Calculated results with some random noise added

approximate r2SCAN predicts that S_int^+2 in BeO [P63mc] (wurtzite) has a migration energy (along [1 1 0]) of 0.88 eV. approximate HSE06 predicts that one Mg atom in place of a host Hf atom paired with a single La atom replacing Zr at nearest-neighbour distance in HfZrO4 [Pc] (an ordered alloy) has a Fermi-level-dependent binding energy at mid-gap of -0.2 eV. approximate HSE06 gives substitutional Zn on the Si site as a nearest neighbour of the V_Si defect in silicon a ε(-1/-2) referenced to the valence band edge of 0.96 eV. approximate HSE06 predicts that the Fe_Ga-N_O pair in β-Ga2O3 has a E(0/-1) − E_VBM of 2.46 eV. approximate r2SCAN predicts that Hf on the Ge site paired with a Ge vacancy in the -4 charge state in rutile GeO2 has a migration barrier (along [1 1 0]) of 2.79 eV. approximate HSE06 gives substitutional Ti on the Zr site as a nearest neighbour of a single Hf atom replacing Zr in monoclinic ZrO2 (remark: the host may rearrange around Ti_Zr(+2)) a binding energy at E_F = the host's own trapped hole's level of -0.29 eV. approximate HSE06 gives a complex of substitutional N on the O site and one H atom in an interstitial position at nearest-neighbour separation in bixbyite Sc2O3 a binding energy of the complex formed via N_O(+2) + H_i(+1) → N_O–H_i(+3) of -0.97 eV. approximate HSE06 gives Sn on Hf's site next to interstitial Cu in monoclinic HfO2 a transition level above valence band (+1/-1) of 3.87 eV.